Approximate values from a learned model for known or invented materials (not calculations).

- NbRuRhAu in Pmmm: ML-r2SCAN bulk resistivity at room temperature 19 μΩ·cm
- Y2MgSn9Pt4 in R3: ML-r2SCAN B0 88 GPa
- Ba2HgTe3 in Pnma, interstitial Te (Te_i) diffusion, path: the easiest: ML-HSE06 on a learned potential's paths Em 0.3 eV
- MnScGaS4 in Imm2, (110) surface, from the bulk band edges: ML-r²SCAN+rVV10 ionization potential 5.5 eV
- beta-Ca3Al2N4, Mg_Al defect, in the growth that favours it most: ML-r²SCAN with HSE06 band edges (remark: further charges may be stable) defect formation energy at mid-gap 0.4 eV
- ZnCd3Te4O16 in C2/m: ML-r2SCAN static εr 12
- Sc6P2S in P21/c, (110) surface: ML-r2SCAN work function 3.1 eV
- PtPdGe3 in Cmcm: ML-r2SCAN predicted energy band gap 0.0 eV
- CdFe4V2O12 in I-4: ML-r²SCAN+U hole effective mass 6 m0
- BaxSr1−xHfO3 (x = 0.5)/NaSbO3 heterojunction, (001) orientation, at the in-plane lattice constant of PbSnO3: an ML model of a dielectric-dependent hybrid + SOC (remark: this method failed a lab check) valence band lineup (Ba0.5Sr0.5HfO3 measured from NaSbO3) 0.0 eV
- Li4NiAc3(PO4)4 in Pm: ML-r²SCAN+U CBM effective mass 11 m0
- In3SiNi3Ge2 in P-3m1: ML-r2SCAN mean linear CTE at 300 K 16 ppm/°C